ML estimates for possibly hypothetical materials (not first-principles results)

ML-r²SCAN with HSE06 band edges gives a ZrIr₂/4H-SiC(0001̄) Schottky junction (remark: this method failed a lab check) an n-type SBH of 1.17 eV.

ML-r²SCAN with HSE06 band edges gives Nb3Pt on AlGaN2(000-1) (remark: this method failed a lab check) an n-type SBH of 1.79 eV.

ML-r²SCAN with HSE06 band edges gives a PdPb₂/AlP(001) Schottky junction (remark: this method failed a lab check) an n-type SBH of 0.86 eV.

ML-r²SCAN with HSE06 band edges predicts that a TiC/CdZnTe₂(110) Schottky junction (remark: this method failed a lab check) has an n-type SBH of 0.50 eV.

ML-r²SCAN with HSE06 band edges gives a LaSe/H-terminated diamond(001) Schottky junction (remark: this method failed a lab check) an n-type SBH of 4.06 eV.

ML-r²SCAN with HSE06 band edges predicts that a CaGe/ZnO(0001) Schottky junction (remark: this method failed a lab check) has an n-type SBH of -0.69 eV.

ML-r²SCAN with HSE06 band edges predicts that a LaCu₂/SiGe(110) Schottky junction (remark: this method failed a lab check) has an n-type SBH of 0.65 eV.

ML-r²SCAN with HSE06 band edges predicts that VIr on InGaP2(110) (remark: this method failed a lab check) has an n-type SBH of 0.76 eV.

ML-r²SCAN with HSE06 band edges gives a ScSe/α-Ga₂O₃(0001) Schottky junction (remark: this method failed a lab check) an n-type SBH of 0.13 eV.

ML-r²SCAN with HSE06 band edges gives a Ti₅Sn₃/BAs(110) Schottky junction (remark: this method failed a lab check) an n-type SBH of 1.30 eV.

ML-r²SCAN with HSE06 band edges gives a Pt₅Ga₃/4H-SiC(0001̄) Schottky junction (remark: this method failed a lab check) an n-type SBH of 1.08 eV.

ML-r²SCAN with HSE06 band edges gives a La₂Ni₃/H-terminated diamond(111) Schottky junction (remark: this method failed a lab check) an n-type SBH of 3.21 eV.

ML-r²SCAN with HSE06 band edges predicts that a VAu₂/CdTe(001) Schottky junction (remark: this method failed a lab check) has an n-type SBH of 0.44 eV.

ML-r²SCAN with HSE06 band edges predicts that WB2 on CdTe(110) (remark: this method failed a lab check) has an n-type SBH of 0.01 eV.

ML-r²SCAN with HSE06 band edges predicts that a TiSi/SiGe(001) Schottky junction (remark: this method failed a lab check) has an n-type SBH of 0.62 eV.

ML-r²SCAN with HSE06 band edges predicts that PdSn3 on diamond(001) (remark: this method failed a lab check) has an n-type SBH of 4.57 eV.